Every entry in this file is a machine-learned estimate of what the listed functional would return, not a calculated or measured result. Some random noise has been added.

According to surrogate r2SCAN, the relaxed work of separation for In(101) on ZrSi$_2$(001) with H at 10.1 atoms per nm² between them (remark: not checked against measurements) equals 0.5 J m-2.
Based on surrogate r2SCAN+rVV10, the film-substrate work of separation (including relaxation, with the impurity remaining on the surface where it is more stable) for the Ru(0001)/Zr-terminated CaZrO$_3$(010) interface after the addition of 4.2e14 P atoms per square centimetre (remark: this method failed a lab check: a work of adhesion's change between two substrates) is estimated at 1.1 J m-2.
The predicted interfacial work of separation (both surfaces relaxed, impurity retained by the one that binds it more strongly) for CoSi$_2$(111) coated with Sn(100), with F at 2.5 atoms per nm² at the boundary (remark: this method has passed no lab check, and failed one on pairs that react), using surrogate r2SCAN+rVV10, is 1.34 J m-2.
Surrogate r2SCAN+rVV10 predicts the relaxed work of separation (impurity left on the energetically preferred surface) for a layer of CuZn(110) on a substrate of MoB$_2$(01-12) with an amount of N equivalent to 0.22 ML sandwiched between them (remark: this method has passed no lab check, and failed one on pairs that react) to be 2.08 J m-2.
Applied to Au(111) bonded to LiNbO$_3$(11-20) with 8.6 atoms/nm² of Al in between (remark: not checked against measurements), surrogate r2SCAN gives the work of separation (relaxed separated slabs minus the joined interface, per unit area, with the impurity on its preferred side) as 1.1 J m-2.
Evaluating the interfacial work of separation (both surfaces relaxed, impurity retained by the one that binds it more strongly) for a layer of Al(111) on a substrate of V-terminated VB$_2$(0001) with Mn at an areal density of 3.2 nm^-2 sandwiched between them (remark: not checked against measurements) with surrogate r2SCAN gives about 4.13 J m-2.
For the Al$_3$Sc(111)-on-4H-type SiC(11-20) interface carrying 8.4e14 C atoms per square centimetre (remark: this method failed its lab check), we find the surrogate r2SCAN+rVV10 relaxed work of separation (impurity left on the energetically preferred surface) to be about 2.88 J m-2.
For reference, the surrogate r2SCAN relaxed separation energy per unit area for the interface between Ag(001) and W-terminated WC(0001) containing 6.8 atoms of C per square nanometre (remark: not checked against measurements) is 1.6 J m-2.
Density functional theory with surrogate r2SCAN puts the impurity-modified work of separation for an overlayer of Ni(001) on Pd-terminated PdCoO$_2$(0001) with O at 0.12 monolayer coverage at the buried interface (remark: not checked against measurements) at 3.6 J m-2.
